yttrium orthoarsenate (YAsO4) in I4_1/amd, (101) surface plane, from the bulk band edges by ML-r2SCAN => ionization energy 6.08 eV
(001)-oriented MgSnO2F2 surface in Pmma, from the bulk band edges by ML-HSE06 => ionization energy 9.30 eV
(001)-oriented Mn2FeP4O15 surface in C2/c, from the bulk band edges by ML-HSE06 => ionization energy 9.10 eV
Mg4SeTe3 in R3m, (11-20) surface, from the bulk band edges by ML-r2SCAN+rVV10 => ionization energy 6.01 eV
(001)-oriented CrTeO4 surface in P2/c, from the bulk band edges by ML-r2SCAN => ionization energy 5.69 eV
(010)-oriented Be3TeS2 surface in Cmc2_1, from the bulk band edges by ML-HSE06 => ionization energy 6.35 eV
(010)-oriented TcIrSi3 surface in Pbcn, from the bulk band edges by ML-r2SCAN => ionization energy 4.88 eV
(100)-oriented BaMg2Nb2PdO10 surface in Cmc2_1, from the bulk band edges by ML-HSE06 => ionization energy 7.17 eV